# Approximate values from a learned model for real and hypothetical materials

When Cu alloyed with Bi (T = 850 K) is calculated with ML-r²SCAN, the ΔG_seg at grain boundaries is -1.01 eV. We ran ML-r2SCAN+rVV10 on the (21-30) surface of hexagonal Th2ReIr3 in P6_3/mmc, #194 and found that its electron work function is 3.65 eV. We ran ML-r2SCAN+rVV10 on tetragonal SrPdP in P4_2/nnm, #134 and found that its bulk elastic modulus is 83 GPa. When orthorhombic La6Zn15Ga2Rh in Pmma, #51 is calculated with ML-r²SCAN, the free-carrier plasma frequency is 2.38 eV. When Ag59Ge23Te18 glass is calculated with ML-r2SCAN+rVV10 (remark: a learned potential made the glass), the formation energy is 0.16 eV per atom. We ran ML-r²SCAN on Mg3Sc3RuGe2 in Amm2 and found that its ΔHf is -0.54 eV per atom. When the Pt(111)/1L WSe2 contact is calculated with ML-r2SCAN+rVV10, the work of separation without relaxation is 0.94 J m-2. When monoclinic C14H10ClAs3Pt in C2/c, #15 is calculated with ML-HSE06, the estimated bandgap energy is 3.05 eV. We ran ML-r²SCAN on tetragonal LiCaWReO8 in I-4, #82 and found that its shear modulus is 26.9 GPa. We ran ML-r2SCAN+rVV10 on (HfO2)0.471(La2O3)0.176(TiO2)0.224(WO3)0.129 glass (remark: a learned potential made the glass) and found that its Young's modulus is 101 GPa. When Te0.63La0.24Ti0.13O1.081N0.533 glass is calculated with ML-r²SCAN (remark: a learned potential made the glass), the estimated band gap including tail states is 1.96 eV. When the Ir(111)/1L SnSe2 contact is calculated with ML-r2SCAN+rVV10, the work of separation without relaxation is 2.80 J m-2. We ran ML-HSE06 on the (101) surface of Al2O2Te in I4/mmm (from the bulk band edges) and found that its E_vac − E_VBM is 4.88 eV. When the interface of CdS with Al0.6875Ga0.3125Sb, pseudomorphic on InAs(001) is calculated with ML-HSE06 + spin-orbit coupling (remark: this method failed a lab check), the conduction band offset (Al0.6875Ga0.3125Sb relative to CdS) is 1.15 eV. When the interface of Si0.3125Ge0.59375Sn0.09375 with Si, pseudomorphic on Ge(110) is calculated with ML-HSE06 + spin-orbit coupling (remark: this method failed a lab check), the valence band offset (Si0.3125Ge0.59375Sn0.09375 relative to Si) is 0.49 eV. We ran ML-HSE06 + spin-orbit coupling on Al0.8125Ga0.1875As0.4375P0.5625/AlP on Al0.8125Ga0.1875P(001) (remark: this method failed a lab check) and found that its conduction band offset (AlP relative to Al0.8125Ga0.1875As0.4375P0.5625) is -0.16 eV. When 1T-PdTe2(0001) on orthorhombic LaYO3(100) is calculated with ML-r2SCAN+rVV10 with HSE06 band edges (remark: this method failed a lab check), the φBn is 3.87 eV. When Br_S in rhombohedral AuSBr in R-3, #148 is calculated with ML-DD-RSH-CAM (remark: further charges may be stable), the acceptor level (0/-) above Ev is 1.76 eV. When monoclinic Pd7Se2(001) on cubic In2O3(100) is calculated with ML-r2SCAN+rVV10 with HSE06 band edges (remark: this method failed a lab check), the φBn is 0.11 eV. When Zn54W11Se35 glass is calculated with ML-r2SCAN+rVV10 (remark: a learned potential made the glass), the density is 6.53 g/cm^3. We ran ML-r2SCAN+rVV10 on Ge38Si20Se42 glass (remark: a learned potential made the glass) and found that its density is 4.22 g/cm^3. We ran ML-r2SCAN+rVV10 on Ag20Ge20Te60 glass (at.%) (remark: a learned potential made the glass) and found that its density is 6.28 g/cm^3. We ran ML-r²SCAN on the (301) surface of tetragonal Zr3RuW7N2 in P4_2/mnm, #136 and found that its surface energy is 2.99 J m-2. We ran ML-r2SCAN+rVV10 on the (116) surface of tetragonal BaGaN in I-4, #82 and found that its surface energy is 0.67 J m-2.